Rough figures, taken from calculations and perturbed at random

monoclinic HfO2, nearest-neighbor pair of an extra, interstitial hydrogen atom and substitutional tin on the hafnium sublattice by approximate HSE06 -> thermodynamic charge transition level (+1/-1) from the valence band 4.37 eV
monoclinic ZrO2, Ta_Zr-H_i pair by approximate HSE06 -> ε(0/-1) referenced to the valence band edge 4.94 eV
diamond cubic Si (space group Fd-3m), Bi_Si-F_i pair by approximate HSE06 -> ε(+2/0) above the valence band maximum 0.24 eV